Rough figures, taken from calculations and perturbed at random

monoclinic ZrO2, N at an O site paired with a missing O atom by approximate HSE06 → ε(+1/0) referenced to the valence band edge 4.12 eV
wurtzite AlN, vacant N site directly beside Si on the Al sublattice by approximate HSE06 → transition level above valence band (+2/+1) 3.34 eV
InGaZnO4 (P2/m), complex of Si on the Ga site and an extra, interstitial F atom, an ordered alloy by approximate HSE06 (remark: Si_Ga–F_i(0) can rearrange into a lower defect; Si_Ga–F_i can rearrange into a lower defect; F_i can rearrange into a lower defect) → binding energy (positive if they attract) (Si_Ga(+1) + F_i(-1) → Si_Ga–F_i(0)) 0.6 eV
α-quartz SiO2, complex of C substituting for Si and a Na atom at an interstitial site by approximate HSE06 (remark: C_Si–Na_i can rearrange into a lower defect) → neutral binding energy 1.81 eV
β-Si3N4, B at a site normally held by Si and a single H interstitial on neighbouring sites by approximate HSE06 → complex binding energy, B_Si(-1) + H_i(+1) → B_Si–H_i(0) 1.32 eV
diamond-cubic Ge (Fd-3m), P on Ge's site next to a vacancy of Ge by approximate HSE06 → 0/-1 level relative to the VBM 0.27 eV
zinc-blende GaAs, Cl_i [+1] by approximate HSE06 → rate-limiting migration barrier (in all three dimensions) 0.98 eV
rutile SnO2, 1NN complex of Nb on the Sn sublattice with the O vacancy by approximate HSE06 (remark: at or just beyond a band edge in HSE06) → transition level above valence band (+1/0) 2.99 eV